Properties predicted by machine learning for possibly hypothetical materials (not first-principles results)

Calculations on amorphous 49.6Al2O3·28.8SrO·10.4Ta2O5·11.2SiO2 with ML-HSE06 (remark: a learned potential made the glass) yield an estimated energy gap including band tails of 5.27 eV.
With ML-r2SCAN+rVV10, we obtain for monolayer tin disulfide/AuIn2 (111) an unrelaxed work of separation W_sep of 0.64 J/m².
Calculations on W3Al on amorphous HfO2 with 4.5 O/nm² between them with ML-r²SCAN (remark: a learned potential made the glass) yield an unrelaxed work of separation of 3.32 J/m².
With ML-r2SCAN with HSE06 band edges, we obtain for the aluminum phosphide (110)/TaPd2 interface (remark: this method failed a lab check) an electron Schottky barrier of 0.75 eV.
With ML-r²SCAN, we obtain for the (010) surface of SrHf2O5 (space group Pbam) (from the bulk band edges) an ionisation energy of 6.27 eV.
With ML-r²SCAN, we obtain for Co74Hf10B16 glass (remark: a learned potential made the glass) a formation energy per atom (E_form) of -0.04 eV atom⁻¹.
With ML-r²SCAN, we obtain for the beryllium telluride (001)/Cr3Ga interface a specific interface energy γi of 1.81 J/m².
With ML-r2SCAN+rVV10, we obtain for amorphous 70.9La2O3·29.1TiO2 (remark: a learned potential made the glass) a mass density ρm of 5.95 g/cm³.
With ML-revTPSS, we obtain for AlRe6Ni2Au (space group P31m) an incompressibility of 295 GPa.
Calculations on TiVSi (space group I4/mmm) with ML-r²SCAN yield a shear modulus of 73 GPa.
Calculations on amorphous 43.9Ta2O5·18.7Y2O3·37.4SiO2 with an ML model of a learned potential yield a ρ_mass of 5.74 g/cm³.
Calculations on hexagonal Zr5Si3 (10-11)/rhombohedral ZnPtF6 (01-12) with ML-r2SCAN+rVV10 with HSE06 band edges (remark: this method failed a lab check) yield an electron Schottky barrier of 1.01 eV.
Calculations on Cs2CeF6 (space group P321) with ML-r²SCAN yield an effective mass (holes) of 20.3 m_0.
With ML-r²SCAN, we obtain for a-SiO2/(Li,C)Ox/a-HfO2 (Li:C = 75:25 in the interlayer) (remark: a learned potential made the glass; this method failed a lab check; the HfO2 is largely crystalline) a change in threshold voltage of -0.913 V.
With ML-r²SCAN, we obtain for YCu5Sn (space group Pnma) an estimated band-gap energy of 0.00 eV.
With ML-r2SCAN+rVV10, we obtain for amorphous 56.8SiO2·33.9SrO·9.3P2O5 (remark: a learned potential made the glass) a mass density ρm of 3.11 g/cm³.
With ML-r2SCAN+rVV10, we obtain for amorphous Mo48Ta31H14O7 at 2.928 g/cm³ (remark: a learned potential made the glass) a modulus of elasticity in tension of 269 GPa.
With ML-r²SCAN, we obtain for YTaNb2O6 (space group C2221) a shear modulus of 105 GPa.
With ML-r²SCAN, we obtain for Ca16Zr15WO48 (space group P1) a heat of formation of -3.50 eV atom⁻¹.
Calculations on KScAs2O7 (space group P21/c) with ML-r²SCAN yield an effective mass of electrons of 0.60 m_0.
With ML-r2SCANh, we obtain for Hf3SiSn4O12 (space group Pm) (remark: without LO-TO splitting) an ω_max(Γ) of 874 cm⁻¹.
Calculations on Sb(0001) on CaTiO3(001) (orthorhombic perovskite structure) with ML-r2SCAN+rVV10 with HSE06 band edges yield an electron Schottky barrier of 0.86 eV.
Calculations on the cubic lanthanum monosulfide (100)/rock-salt potassium fluoride (100) interface with ML-r2SCAN+rVV10 (remark: this method failed a lab check) yield an ideal work of separation of 0.38 J/m².
Calculations on tetragonal tin (110)/pyrochlore calcium pyroniobate (110) with ML-r2SCAN+rVV10 with HSE06 band edges (remark: this method failed a lab check) yield an electron Schottky barrier of 0.50 eV.
Calculations on monolayer Bi2Se3 on Sb(01-12) with ML-r2SCAN+rVV10 yield an unrelaxed work of separation W_sep of 0.34 J/m².
Calculations on a cubic sodium chloride (100)/In4CO4 (110) [Cmc21] stack with ML-r2SCAN+rVV10 with HSE06 band edges yield a valence band offset ΔEv (positive if lower in the substrate) of -2.01 eV.
Calculations on the K2MgMnCl6(01-15) surface (space group R-3m) (from the bulk band edges) with ML-HSE06 yield an ionisation energy of 7.55 eV.
With an ML model of a learned potential, we obtain for amorphous Si0.54Mg0.46O0.77N0.513 a ρ_mass of 2.80 g/cm³.
With ML-r2SCAN+rVV10, we obtain for Li2TlSbBr6 (space group I4/mcm) an effective mass of electrons of 0.60 m_0.
With ML-r²SCAN, we obtain for the zinc telluride (001)/YGa6 interface a specific interface energy γi of -0.11 J/m².
With ML-r2SCAN+U, we obtain for MnAl6Si4O19 (space group P21/m) an effective mass (holes) of 7.2 m_0.
With an ML model of a learned potential, we obtain for amorphous Ga18Te64Se18 a ρ_mass of 5.34 g/cm³.